* BaPbHf2B4O12 in R-3c, No. 167: ML-DFT-HSE06 predicted electronic band gap 5.80 eV
* iron(III) tellurate in P42/mnm, No. 136, Fe_Te + Te_Fe antisite pair, charge: 0: ML-r2SCAN+U energy cost of swapping two nearby atoms 1.81 eV
* P-3m1 AgScSe2(10-10) on P41212 TeO2(110): ML-r2SCAN+rVV10 with HSE06 band edges valence band offset ΔEv (positive if lower in TeO2) 1.98 eV
* Ca3Li6P28N8 in P-31m, No. 162, P vacancy (V_P): ML-r2SCAN with HSE06 band edges (remark: further charges may be stable) (0/−1) level relative to the valence band maximum 1.32 eV
* InGaAs (68.75% In)/InGaSb (18.75% In) interface, pseudomorphic on InP(001): ML-HSE06+SOC (remark: this method failed a lab check) conduction band offset ΔEc (positive if lower in In0.6875Ga0.3125As) 0.84 eV
* PdLaAs2(1 1 1) surface in P4/nmm, No. 129: ML-DFT-r2SCAN electron work function 3.95 eV
* amorphous Ir52Si25Hf23 oxide: ML-r2SCAN+rVV10 (remark: a learned potential made the glass) formation energy -2.43 eV per atom
* SnHfO4 in Cm, No. 8: ML-DFT-r2SCAN ΔHf -2.80 eV per atom
* HfNaCsO3 in P21/m, No. 11: ML-DFT-r2SCAN r2SCAN-calculated ε_inf 3.18
* Nb4MnHf3O16 in Cmmm, No. 65: ML-DFT-r2SCAN bulk modulus B0 214 GPa
* SrPbCdO2Cl2 in Cm: ML-DFT-r2SCAN mh* 2.49 m_e
* β-AlIn0.5Ga0.5O3/β-(Al0.75In0.25)2O3 interface, pseudomorphic on β-Al0.5Ga1.5O3(−201): an ML model of a dielectric-dependent hybrid+SOC (remark: this method failed a lab check) valence band offset ΔEv (positive if lower in β-Al1.5In0.5O3) 0.29 eV
* Fe5Ag2B in I4/mcm, B and Ag on each other's sites, charge: 0: ML-DFT-r2SCAN energy cost of swapping two nearby atoms 1.60 eV
* amorphous C–H (52 at.% C and 48 at.% H, ρ = 1.715 g/cm³): ML-r2SCAN+rVV10 (remark: a learned potential made the glass) modulus of elasticity in tension 92 GPa
* AcCuSe2 in P21/c, Ac migration by the interstitial mechanism, charge: 2, path: the easiest: ML-r2SCAN on a learned potential's paths diffusion energy barrier 1.22 eV
* Ni2TiP4O14 in C2/c, No. 15: ML-r2SCAN+U and HSE06 static εr 8.8
* RbKS in Pnma: ML-r2SCAN and r2SCAN+rVV10 static εr 7.6
* CdGeS2O8 in C2/m, No. 12: ML-r2SCAN+U predicted electronic band gap 4.17 eV
* AlCd2AgS4 in I-42m, No. 121, H interstitial defect (H_i): ML-DFT-HSE06 (remark: further charges may be stable) (+1/0) level relative to the valence band maximum 2.21 eV
* InMgLaS4(1 1 -1) surface in P1, No. 1: ML-r2SCAN+rVV10 valence band maximum below the vacuum level 6.03 eV
* Ni23Y3Sr3 in Fm-3m, No. 225: ML-DFT-r2SCAN plasma frequency 2.60 eV
* monoclinic lanthanum disilicate (001)/tetragonal copper zinc germanium sulfide (001): ML-r2SCAN+rVV10 with HSE06 band edges valence band offset ΔEv (positive if lower in Cu2ZnGeS4) -2.87 eV
* amorphous Sb0.15Te0.2Se0.65: ML-DFT-r2SCAN (remark: a learned potential made the glass) ε(0) 22.0
* Ti4RbSiN3(0 1 0) surface in Cmcm, No. 63: ML-DFT-r2SCAN electron work function 1.78 eV